Surrogate-model predictions for real and hypothetical materials (not first-principles results).

| formula | space group | system | theory | vacuum work function [eV] |
|---|---|---|---|---|
| orthorhombic Ba₂Cu₃Ag(110) slab | Imm2 | - | ML-r2SCAN | 2.49 |
| tetragonal Ca₂MgIn₅(105) slab | I4/mmm | - | ML-r2SCAN | 3.52 |
| cubic BaMoO₃(110) slab | Pm-3m | - | ML-r2SCAN | 3.59 |
| rhombohedral Pd₂Au₁₁Al₇(11-20) slab | R3m | - | ML-r2SCAN | 4.78 |
| Na2V3N5 | C2/m | (101) surface | ML-r2SCAN | 3.31 |
| La2BiS | R-3m | (0001) surface | ML-r²SCAN+rVV10 | 3.71 |
| TmRh2Ge2 | I4/mmm | (001) surface | ML-r²SCAN+rVV10 | 3.05 |
| orthorhombic Mg₂In(100) slab | Pnma | - | ML-r2SCAN | 3.67 |
| monoclinic ScHf₆N₃(30-1) slab | P2₁/m | - | ML-PBEsol | 3.92 |
| Ba4Pd2Zn3 | C2/m | (100) surface | ML-r2SCAN | 2.39 |
| orthorhombic Zr₃As(011) slab | Cmcm | - | ML-r2SCAN | 3.73 |
| Y2NiAg | P21/m | (11-2) surface | ML-r2SCAN | 3.37 |
| orthorhombic HfZrNbAl(071) slab | Amm2 | - | ML-r2SCAN | 3.93 |
| Ba2PdSb2 | C2/m | (100) surface | ML-r²SCAN+rVV10 | 2.81 |
| tetragonal Ca₅Au₂Cd(110) slab | I4/mcm | - | ML-r2SCAN | 2.88 |
| rhombohedral Nd₂Nb₃Si₄(10-17) slab | R-3m | - | ML-r2SCAN | 3.58 |